Output of a DFT surrogate for materials that may not exist.

ML-r²SCAN predicts that NaDy3ZnSb5S12 (Fmmm, orthorhombic) has a sunlight absorbed by an opaque piece of 64.3 %. ML-r2SCAN+rVV10 predicts that CsNaCeBr6 (P-31c) (at 300 K) has a lattice thermal diffusivity of 0.357 mm²/s. ML-r²SCAN gives La5Y5MnCoTe12 (Cmmm, orthorhombic) a volume of 32.0 Å³ per atom. ML-r2SCAN+rVV10 gives TlSeSbI6 (P4212, tetragonal) a distance to the next conduction band of 0.34 eV. ML-r²SCAN predicts that Mg3Al2P4 (C2/c, monoclinic) has an electronic polarisability of 29.8 Å³ per formula unit. ML-r2SCAN+rVV10 with HSE06 band edges gives Li on Sb's site in NaSb (P21/c) (remark: further charges may be stable) a transition level below conduction band (0/-1) of 0.48 eV. ML-r²SCAN gives Zr5FeIr4 (P4/mmm, tetragonal) an interband ε2 (1.25 eV) of 24.9. ML-r²SCAN gives Fe5Ni5IrRuW2 (P3m1, trigonal) an absorption of a small sphere in water (400 to 700 nm) of 9.8 μm²/μm³. ML-r2SCAN+rVV10 gives amorphous Hf10As27Te63 (remark: a learned potential made the glass) a mean bond length of 2.695 Å. ML-r²SCAN predicts that W2RuInC (P4/mmm, tetragonal) has a reflectance (450 nm) of 49.6 %. ML-r2SCAN + spin-orbit coupling predicts that Sr4Ga4SnS12 (P-421c) has a conduction spin splitting of 0.0 meV. ML-HSE06 predicts that CsZnScS3 (Pnma, orthorhombic) has a predicted least direct gap with spin-orbit coupling of 3.15 eV. ML-r²SCAN gives Ru2Pt4Al (Cmmm) a reflectance (450 nm) of 65.7 %. ML-r2SCAN and r2SCAN+rVV10 predicts that Ac2SnSe2S13 (P-6, hexagonal) has an ionic permittivity of 4.08. ML-r²SCAN predicts that TlPuO2(HSeO3)(SeO3) (P21/c, monoclinic) has a distance to the next conduction band of 0.00 eV. ML-r²SCAN predicts that Sr2ZrAuC (P4/mmm, tetragonal) has a resistivity times mean free path along best axis of 15.2 ×10⁻¹⁶ Ω m². ML-r2SCAN+U gives La24Cu7PdO48 (C2/m, monoclinic) a volume of 14.6 Å³ per atom. ML-r²SCAN predicts that Ra2MgGe2O7 (P-421m, tetragonal) has a hydrostatic bulk modulus of 78 GPa. ML-r²SCAN gives Al2HfS4 (P63/mmc) (remark: probably metallic, and in good metals electrons carry most of the heat) a minimum lattice thermal conductivity of 0.654 W/(m K). ML-r²SCAN predicts that a neutral In vacancy defect in TiIn3 (Pm-3m, cubic) (In-rich growth conditions) has a unrelaxed formation energy of 0.68 eV. ML-r²SCAN gives potassium zinc phosphate (KZnPO4) (P21, monoclinic) a highest polar longitudinal frequency of 1172 cm-1. ML-r2SCAN shifted to the HSE06 gap + spin-orbit coupling predicts that RbSb2Br7 (P-1, triclinic) has an onset of direct absorption at 1 per μm of 3.19 eV. ML-r²SCAN predicts that Ca3La2Sc2Ga4Rh2 (Pmc21, orthorhombic) has a lowest plasmon of 12.5 eV. ML-r²SCAN predicts that Y2W2O7 (P-3m1, trigonal) has a universal anisotropy index of 0.093. ML-r²SCAN predicts that PbCdF6 (R-3, rhombohedral) has a hole mass (in the ab plane) of 3.4 m_e. ML-r2SCAN+rVV10 predicts that a neutral Ag vacancy in AgInSe2 (P-4m2) has a change of the net moment by a vacancy of -0.002 μB. ML-r²SCAN predicts that Ni2TiIn (Fm-3m, cubic) has an interband ε2 (1 eV) of 22.4. ML-r²SCAN gives BaCa6Pd3O12 (C2) a strongest infrared line of 501 cm-1. ML-r²SCAN predicts that YZr2Co3 (P4/mmm, tetragonal) has a bulk over shear modulus of 1.72. ML-r²SCAN predicts that ScRh2Si2 (I4/mmm, tetragonal) has a resistivity times mean free path along worst axis of 17.2 ×10⁻¹⁶ Ω m². ML-r²SCAN gives Mg14Sc8Al8IrO41 (P-1, triclinic) a predicted least direct gap slope with log volume of 0.38 eV. ML-r2SCAN + spin-orbit coupling gives Li3YO3 (P-1, triclinic) a conduction spin splitting coefficient α of 0.0000 eV Å.